ML-PBEsol predicts that monoclinic Ni4Sn3Si in P21/m, #11 has a K_0 of 132 GPa.
ML-r2SCAN gives monoclinic ZnSnBi2O6 in C2/c, #15 a K_0 of 91 GPa.
ML-r2SCAN gives La4RuAu in C2/c a K_0 of 40.3 GPa.
ML-r2SCAN gives Ag3NIn2 in Pmmn a K_0 of 89 GPa.